# Predictions of a model fitted to DFT for real and hypothetical materials (not first-principles results)

Calculations on the Ge$_{0.15625}$Si$_{0.84375}$–Sn$_{0.0625}$Si$_{0.9375}$ heterointerface grown on In$_{0.3125}$Ga$_{0.6875}$P(110) with ML-HSE06+SOC (remark: this method failed a lab check) yield a VBM of Si$_{0.84375}$Ge$_{0.15625}$ relative to Si$_{0.9375}$Sn$_{0.0625}$ of 0.0 eV.

With ML-HSE06+SOC, we obtain for the Ga$_{0.6875}$Al$_{0.3125}$Sb–GaSb heterointerface grown on AlAs$_{0.6875}$Sb$_{0.3125}$(001) (remark: this method failed a lab check) a VBM of Al$_{0.3125}$Ga$_{0.6875}$Sb relative to GaSb of -0.1 eV.

With ML-HSE06+SOC, we obtain for the InP–GaP$_{0.5}$As$_{0.5}$ heterointerface grown on ZnSe(001) (remark: this method failed a lab check) a VBM of InP relative to GaAs$_{0.5}$P$_{0.5}$ of -0.1 eV.

Calculations on the Ga$_{0.375}$Al$_{0.625}$P–Ga$_{0.5625}$In$_{0.4375}$As heterointerface grown on GaAs(001) with ML-HSE06+SOC (remark: this method failed a lab check) yield a VBM of Al$_{0.625}$Ga$_{0.375}$P relative to In$_{0.4375}$Ga$_{0.5625}$As of -0.8 eV.

Calculations on the AlSb$_{0.875}$As$_{0.125}$–Ga$_{0.25}$Al$_{0.75}$Sb heterointerface grown on InAs(110) with ML-HSE06+SOC (remark: this method failed a lab check) yield a VBM of AlAs$_{0.125}$Sb$_{0.875}$ relative to Al$_{0.75}$Ga$_{0.25}$Sb of -0.2 eV.

Calculations on the MgS$_{0.5}$Se$_{0.4375}$Te$_{0.0625}$–Al$_{0.1875}$In$_{0.8125}$P heterointerface grown on GaAs$_{0.0625}$Sb$_{0.9375}$(001) with ML-HSE06+SOC (remark: this method failed a lab check) yield a VBM of MgS$_{0.5}$Se$_{0.4375}$Te$_{0.0625}$ relative to In$_{0.8125}$Al$_{0.1875}$P of -1.1 eV.

With ML-HSE06+SOC, we obtain for the Ga$_{0.625}$In$_{0.375}$As–Al$_{0.125}$Ga$_{0.875}$As$_{0.8125}$P$_{0.1875}$ heterointerface grown on GaAs(110) (remark: this method failed a lab check) a VBM of In$_{0.375}$Ga$_{0.625}$As relative to Al$_{0.125}$Ga$_{0.875}$As$_{0.8125}$P$_{0.1875}$ of 0.3 eV.

Calculations on the In$_{0.25}$Al$_{0.1875}$Ga$_{0.5625}$As–Ge heterointerface grown on Si$_{0.125}$Ge$_{0.875}$(001) with ML-HSE06+SOC (remark: this method failed a lab check) yield a VBM of In$_{0.25}$Al$_{0.1875}$Ga$_{0.5625}$As relative to Ge of -0.6 eV.

With ML-HSE06+SOC, we obtain for the ZnO–Al$_{0.8125}$In$_{0.1875}$N heterointerface grown on GaN(0001) (remark: this method failed a lab check) a VBM of ZnO relative to In$_{0.1875}$Al$_{0.8125}$N of 0.4 eV.

Calculations on the Ga$_{0.125}$In$_{0.875}$Sb–InSb$_{0.125}$P$_{0.875}$ heterointerface grown on Ge$_{0.9}$Sn$_{0.1}$(001) with ML-HSE06+SOC (remark: this method failed a lab check) yield a VBM of In$_{0.875}$Ga$_{0.125}$Sb relative to InP$_{0.875}$Sb$_{0.125}$ of 1.2 eV.

With ML-HSE06+SOC, we obtain for the InP$_{0.875}$As$_{0.125}$–AlSb$_{0.25}$As$_{0.75}$ heterointerface grown on In$_{0.375}$Al$_{0.625}$As(001) (remark: this method failed a lab check) a VBM of InAs$_{0.125}$P$_{0.875}$ relative to AlAs$_{0.75}$Sb$_{0.25}$ of -0.1 eV.

With ML-HSE06+SOC, we obtain for ZnS0.3125Se0.6875/In0.125Al0.875P on GaAs(001) (remark: this method failed a lab check) a VBM of ZnS$_{0.3125}$Se$_{0.6875}$ relative to In$_{0.125}$Al$_{0.875}$P of -0.2 eV.

With ML-HSE06+SOC, we obtain for Ge0.875Sn0.125/Si0.5Ge0.5 on Si(001) (remark: this method failed a lab check) a VBM of Ge$_{0.875}$Sn$_{0.125}$ relative to Si$_{0.5}$Ge$_{0.5}$ of 0.8 eV.

Calculations on the MgSe–InP heterointerface grown on InP(001) with ML-HSE06+SOC (remark: this method failed a lab check) yield a VBM of MgSe relative to InP of -1.3 eV.

With ML-HSE06+SOC, we obtain for the Ga$_{0.5625}$In$_{0.4375}$As–In$_{0.4375}$Al$_{0.5}$Ga$_{0.0625}$As heterointerface grown on GaAs(001) (remark: this method failed a lab check) a VBM of In$_{0.4375}$Ga$_{0.5625}$As relative to In$_{0.4375}$Al$_{0.5}$Ga$_{0.0625}$As of 0.3 eV.

Calculations on the GaP–Al$_{0.875}$Ga$_{0.125}$As$_{0.625}$P$_{0.375}$ heterointerface grown on GaAs$_{0.5625}$P$_{0.4375}$(001) with ML-HSE06+SOC (remark: this method failed a lab check) yield a VBM of GaP relative to Al$_{0.875}$Ga$_{0.125}$As$_{0.625}$P$_{0.375}$ of 0.3 eV.

With ML-HSE06+SOC, we obtain for the ZnSe–Zn$_{0.875}$Cd$_{0.125}$S$_{0.3125}$Se$_{0.6875}$ heterointerface grown on AlAs$_{0.25}$P$_{0.75}$(110) (remark: this method failed a lab check) a VBM of ZnSe relative to Zn$_{0.875}$Cd$_{0.125}$S$_{0.3125}$Se$_{0.6875}$ of 0.2 eV.

With ML-HSE06+SOC, we obtain for the Si$_{0.65625}$Ge$_{0.21875}$Sn$_{0.125}$–Ge$_{0.4375}$Si$_{0.5625}$ heterointerface grown on Si$_{0.5}$Ge$_{0.5}$(001) (remark: this method failed a lab check) a VBM of Si$_{0.65625}$Ge$_{0.21875}$Sn$_{0.125}$ relative to Si$_{0.5625}$Ge$_{0.4375}$ of 0.2 eV.

Calculations on the GaAs–Cd$_{0.375}$Mg$_{0.625}$S$_{0.625}$Se$_{0.375}$ heterointerface grown on InP(001) with ML-HSE06+SOC (remark: this method failed a lab check) yield a VBM of GaAs relative to Cd$_{0.375}$Mg$_{0.625}$S$_{0.625}$Se$_{0.375}$ of 1.8 eV.

With ML-HSE06+SOC, we obtain for Hg0.125Zn0.875S0.5625Te0.4375/In0.125Al0.6875Ga0.1875As0.625Sb0.375 on InP(001) (remark: this method failed a lab check) a VBM of Hg$_{0.125}$Zn$_{0.875}$S$_{0.5625}$Te$_{0.4375}$ relative to In$_{0.125}$Al$_{0.6875}$Ga$_{0.1875}$As$_{0.625}$Sb$_{0.375}$ of -0.5 eV.

With ML-HSE06+SOC, we obtain for the GaSb$_{0.5625}$As$_{0.4375}$–In$_{0.125}$Al$_{0.625}$Ga$_{0.25}$As$_{0.4375}$Sb$_{0.5625}$ heterointerface grown on InAs(001) (remark: this method failed a lab check) a VBM of GaAs$_{0.4375}$Sb$_{0.5625}$ relative to In$_{0.125}$Al$_{0.625}$Ga$_{0.25}$As$_{0.4375}$Sb$_{0.5625}$ of 0.3 eV.

Calculations on the GaSb$_{0.8125}$As$_{0.1875}$–AlP$_{0.4375}$As$_{0.5625}$ heterointerface grown on AlAs$_{0.8125}$P$_{0.1875}$(001) with ML-HSE06+SOC (remark: this method failed a lab check) yield a VBM of GaAs$_{0.1875}$Sb$_{0.8125}$ relative to AlAs$_{0.5625}$P$_{0.4375}$ of 1.7 eV.

Calculations on the AlAs–MgTe$_{0.25}$S$_{0.75}$ heterointerface grown on In$_{0.5}$Al$_{0.5}$As(001) with ML-HSE06+SOC (remark: this method failed a lab check) yield a VBM of AlAs relative to MgS$_{0.75}$Te$_{0.25}$ of 1.0 eV.

With ML-HSE06+SOC, we obtain for In0.75Ga0.25P/In0.1875Ga0.8125As on InP(001) (remark: this method failed a lab check) a VBM of In$_{0.75}$Ga$_{0.25}$P relative to In$_{0.1875}$Ga$_{0.8125}$As of -0.5 eV.

With ML-HSE06+SOC, we obtain for the In$_{0.625}$Ga$_{0.375}$As$_{0.25}$P$_{0.75}$–InP heterointerface grown on GaAs(110) (remark: this method failed a lab check) a VBM of In$_{0.625}$Ga$_{0.375}$As$_{0.25}$P$_{0.75}$ relative to InP of 0.0 eV.

With ML-HSE06+SOC, we obtain for the In$_{0.3125}$Ga$_{0.6875}$As$_{0.75}$Sb$_{0.25}$–AlSb$_{0.8125}$As$_{0.1875}$ heterointerface grown on Al$_{0.875}$Ga$_{0.125}$Sb(001) (remark: this method failed a lab check) a VBM of In$_{0.3125}$Ga$_{0.6875}$As$_{0.75}$Sb$_{0.25}$ relative to AlAs$_{0.1875}$Sb$_{0.8125}$ of 0.3 eV.

With ML-HSE06+SOC, we obtain for the In$_{0.375}$Al$_{0.3125}$Ga$_{0.3125}$P–In$_{0.1875}$Al$_{0.75}$Ga$_{0.0625}$P heterointerface grown on In$_{0.3125}$Al$_{0.6875}$As$_{0.875}$P$_{0.125}$(001) (remark: this method failed a lab check) a VBM of In$_{0.375}$Al$_{0.3125}$Ga$_{0.3125}$P relative to In$_{0.1875}$Al$_{0.75}$Ga$_{0.0625}$P of 0.2 eV.

Calculations on the In$_{0.0625}$Al$_{0.5625}$Ga$_{0.375}$N–AlN heterointerface grown on GaN(10$\bar{1}$0) with ML-HSE06+SOC (remark: this method failed a lab check) yield a VBM of In$_{0.0625}$Al$_{0.5625}$Ga$_{0.375}$N relative to AlN of 0.3 eV.

Calculations on the Al$_{0.9375}$In$_{0.0625}$N–Ga$_{0.5}$Al$_{0.5}$N heterointerface grown on ZnO(10$\bar{1}$0) with ML-HSE06+SOC (remark: this method failed a lab check) yield a VBM of In$_{0.0625}$Al$_{0.9375}$N relative to Al$_{0.5}$Ga$_{0.5}$N of -0.3 eV.

With ML-HSE06+SOC, we obtain for the Ga$_{0.5}$In$_{0.5}$P–Mg$_{0.9375}$Zn$_{0.0625}$S heterointerface grown on GaAs(001) (remark: this method failed a lab check) a VBM of In$_{0.5}$Ga$_{0.5}$P relative to Zn$_{0.0625}$Mg$_{0.9375}$S of 2.0 eV.

With ML-HSE06+SOC, we obtain for In0.625Al0.375P/In0.5Ga0.5As on In0.4375Ga0.5625P(001) (remark: this method failed a lab check) a VBM of In$_{0.625}$Al$_{0.375}$P relative to In$_{0.5}$Ga$_{0.5}$As of -0.8 eV.

With ML-HSE06+SOC, we obtain for GaAs0.9375P0.0625/In0.125Al0.5Ga0.375As on GaAs(001) (remark: this method failed a lab check) a VBM of GaAs$_{0.9375}$P$_{0.0625}$ relative to In$_{0.125}$Al$_{0.5}$Ga$_{0.375}$As of 0.2 eV.